# Predictions of a model fitted to DFT for materials that may not exist (not simulated directly)

We ran ML-r2SCAN+rVV10 on Ca5SbS4 (Immm) and found that its bulk modulus is 56 GPa.